ZnCdSe (Zn content 56.25%)/In0.9375Al0.0625As0.3125P0.6875 (substrate: CdSe(001)) | ML-HSE06+SOC (remark: this method failed a lab check) | valence band discontinuity ΔEv (positive if higher in the first layer) -0.45 eV
C8H5F3O2 in P21/c | ML-r2SCAN+rVV10 | hole eff. mass 8.0 mₑ